Machine-learning estimates, not calculations

* ferroelectric orthorhombic HfO$_2$, $\mathrm{Sn_{Hf}}$–$\mathrm{Ta_{Hf}}$: ML-HSE06 (remark: shallow levels aren't counted) transition level above valence band (-5/-6) 5.8 eV
* diamond-cubic Si, magnesium hopping between interstitial positions, charge state 0: estimated r2SCAN migration barrier 1.21 eV